sodium niobate/calcium hafnate heterojunction, (001) orientation, at the in-plane lattice constant of SrTiO3 by an ML model of a dielectric-dependent hybrid + SOC (remark: this method failed a lab check) → hole barrier from the first layer into the second 0.22 eV
LaAl0.25Lu0.75O3/YSc0.5In0.5O3 on BaTiO3(001) by an ML model of a dielectric-dependent hybrid + SOC (remark: this method failed a lab check) → hole barrier from the first layer into the second 0.49 eV
β-AlGa0.75In0.25O3/β-Al1.25In0.25Ga0.5O3 heterojunction, (010) orientation, at the in-plane lattice constant of β-Al0.5Ga1.5O3 by an ML model of a dielectric-dependent hybrid + SOC (remark: this method failed a lab check) → hole barrier from the first layer into the second 0.07 eV
BaSn0.75Ge0.25O3/YLuO3 on La0.5Bi0.5Sc0.5Lu0.5O3(001) by an ML model of a dielectric-dependent hybrid + SOC (remark: this method failed a lab check) → hole barrier from the first layer into the second -0.76 eV
β-Al0.25In0.25Ga1.5O3/β-In0.5Al1.5O3 heterojunction, (001) orientation, at the in-plane lattice constant of β-Al0.75In0.25GaO3 by an ML model of a dielectric-dependent hybrid + SOC (remark: this method failed a lab check) → hole barrier from the first layer into the second 0.29 eV
BaZr0.5Sn0.5O3/SrSnO3 on PbTiO3(001) by an ML model of a dielectric-dependent hybrid + SOC (remark: this method failed a lab check) → hole barrier from the first layer into the second 0.23 eV
Ba0.5Pb0.5Zr0.5Sn0.5O3/Pb0.5Sr0.5HfO3 heterojunction, (001) orientation, at the in-plane lattice constant of YScO3 by an ML model of a dielectric-dependent hybrid + SOC (remark: this method failed a lab check) → hole barrier from the first layer into the second -0.50 eV
Ba0.5Sr0.5Zr0.75Hf0.25O3/lead titanate heterojunction, (001) orientation, at the in-plane lattice constant of NdScO3 by an ML model of a dielectric-dependent hybrid + SOC (remark: this method failed a lab check) → hole barrier from the first layer into the second -1.55 eV
BaTi0.25Hf0.75O3/lanthanum scandate heterojunction, (001) orientation, at the in-plane lattice constant of LaSc0.25In0.75O3 by an ML model of a dielectric-dependent hybrid + SOC (remark: this method failed a lab check) → hole barrier from the first layer into the second -0.12 eV
strontium hafnate/potassium niobate heterojunction, (001) orientation, at the in-plane lattice constant of GdScO3 by an ML model of a dielectric-dependent hybrid + SOC (remark: this method failed a lab check) → hole barrier from the first layer into the second -0.35 eV
β-Ga1.75In0.25O3/β-In0.5Al0.5GaO3 heterojunction, (010) orientation, at the in-plane lattice constant of β-Al0.5Ga1.5O3 by an ML model of a dielectric-dependent hybrid + SOC (remark: this method failed a lab check) → hole barrier from the first layer into the second -0.25 eV
potassium niobate/PbSn0.25Zr0.75O3 heterojunction, (001) orientation, at the in-plane lattice constant of LaAl0.25Sc0.75O3 by an ML model of a dielectric-dependent hybrid + SOC (remark: this method failed a lab check) → hole barrier from the first layer into the second -0.66 eV
β-Al0.5Ga1.5O3/β-Al0.25In0.25Ga1.5O3 on β-In0.25Ga1.75O3(001) by an ML model of a dielectric-dependent hybrid + SOC (remark: this method failed a lab check) → hole barrier from the first layer into the second 0.05 eV
Na0.5Ag0.5NbO3/SrZr0.75Hf0.25O3 on La0.5Bi0.5Al0.5Sc0.5O3(001) by an ML model of a dielectric-dependent hybrid + SOC (remark: this method failed a lab check) → hole barrier from the first layer into the second 1.20 eV
NaTaO3/Sr0.5Pb0.5TiO3 on Ba0.5Ca0.5TiO3(001) by an ML model of a dielectric-dependent hybrid + SOC (remark: this method failed a lab check) → hole barrier from the first layer into the second -1.39 eV
β-AlIn0.25Ga0.75O3/β-Al1.25In0.5Ga0.25O3 on β-Ga2O3(−201) by an ML model of a dielectric-dependent hybrid + SOC (remark: this method failed a lab check) → hole barrier from the first layer into the second -0.17 eV